Machine-learning estimates for possibly hypothetical materials (not first-principles results):

Compound; Space group; Theory; Hole DOS mass mdh [m_0]
HfSnO4; #162; ML-r2SCAN; 4.0
Mg4Se3S; #166; ML-r2SCAN; 2.66
C15H14BrAuN3O2; #2; ML-r2SCAN+rVV10; 7.2
Mo2BiErO9; #62; ML-r2SCAN; 5.4
Na2UO8Se2; #14; ML-r2SCAN; 8.7
PbCaRb2Br6; #12; ML-r2SCAN+rVV10; 3.86
HgCaTe2; #15; ML-r2SCAN+rVV10; 1.32
TlLaSe2O6; #148; ML-r2SCAN; 4.1
AuC3NH5Br; P21/m; ML-r2SCAN+rVV10; 2.53
Li3NiH5; Cmcm; ML-r2SCAN; 2.15
Ir2PtN8H8; #13; ML-r2SCAN; 2.57
(La2H5)4(P4O12); P-1; ML-r2SCAN+rVV10; 3.39
BiNa2PF8; #65; ML-r2SCAN+U; 7.2
WTiRb2N4; #82; ML-r2SCAN; 2.89
La3BiMnS7; P1; ML-r2SCAN; 5.1
Ga2Sr3Se6; #15; ML-r2SCAN; 1.11
MnLa3SrLiO8; #38; ML-r2SCAN+U; 5.5
AgSrBaSb; #216; ML-r2SCAN+rVV10; 0.63
FeVMnTiO6; #11; ML-r2SCAN+U; 10.1
K2Mg2Nb4O13; P4/mmm; ML-r2SCAN; 7.5
C12H12Mo2O2W; #2; ML-r2SCAN+rVV10; 9.5
Cu2LaSr2Se5; #12; ML-r2SCAN; 2.39
C12H9ClN2Se; P-1; ML-r2SCAN+rVV10; 7.4
TcMgO3; #147; ML-r2SCAN; 10.9
Hg2MgBaRb3F11; #158; ML-r2SCAN; 11.0
Sr5TeSe4; #87; ML-r2SCAN+rVV10; 1.35
HgRaF4; #36; ML-r2SCAN; 6.8
HgNa2I4; #189; ML-r2SCAN+rVV10; 3.03
HfCuCsSe3; #62; ML-r2SCAN; 1.45
In2Ba6As3P3; #5; ML-r2SCAN+rVV10; 1.03
SrCa3Ge4Se8; Pmna; ML-r2SCAN+rVV10; 0.97
Ag2Gd4Cu4S9; C2/m; ML-r2SCAN; 1.29